Estimated by a model fitted to DFT

formula & space group & system & method & remark & result \\
\hline
Si & Fd-3m & Y_Si with a neighbouring V_Si in the +3 charge state, diamond-cubic & surrogate r2SCAN & - & diffusion barrier 2.17 eV \\
wurtzite ZnO & P63mc & nearest-neighbour configuration of Li on the Zn sublattice and an extra K atom between lattice sites & ML-predicted HSE06 & - & complex binding energy with E_F at the valence band's top 0.72 eV \\
rhombohedral perovskite LaAlO3 & - & complex of Zr substituting for La and an O vacancy & ML-estimated HSE06 & - & binding energy of the neutral pair 0.19 eV \\
beta-Ga2O3 & C2/m & 1NN complex of Be at an interstitial site with the Na_i defect & ML-estimated HSE06 & - & binding energy (attraction positive) for Be_i(+2) + Na_i(+1) → Be_i–Na_i(+3) -0.56 eV \\
zinc-blende ZnSe & - & nearest-neighbor pair of Si at a Zn site and a Li_Zn substitution & surrogate HSE06 & - & association energy for Li_Zn(-1) + Si_Zn(+2) → Li_Zn–Si_Zn(+1) 0.84 eV \\
2H-MoS2 & P63/mmc & nearest-neighbor pair of interstitial O and an extra, interstitial Mn atom & surrogate HSE06 & shallow levels aren't counted & transition level above valence band (+1/0) 1.32 eV \\
anatase TiO2 & - & N occupying one O site next to Cl substituting for O & surrogate HSE06 & - & binding energy of the neutral pair 2.09 eV \\
zinc-blende GaP & - & F replacing a P atom paired with an O atom at an interstitial site & surrogate HSE06 & shallow levels aren't counted & ε(+2/+1) − E_V 0.9 eV \\
α-quartz silica & P3$_{2}$21, #154 & complex of Sn at the Si position and vanadium at an interstitial site & ML-predicted HSE06 hybrid DFT & shallow levels aren't counted & acceptor ionization energy (0/-) 6.42 eV \\
SiC & P63mc & Ta_i, q = +4, 4H & ML-predicted r2SCAN & - & migration barrier 2.12 eV \\
baddeleyite (ZrO2) & - & substitutional Ba on the Zr site adjacent to the As_Zr substitutional defect & surrogate HSE06 & - & E_B (neutral) 2.93 eV \\
In2O3 & Ia-3 & diffusing C interstitials, q = -2, bixbyite & estimated r2SCAN & - & activation energy for migration 1.97 eV \\